At the ML-HSE06 level, LiCu3MgSi2S7 (P1) shows an estimated energy gap of 3.23 eV.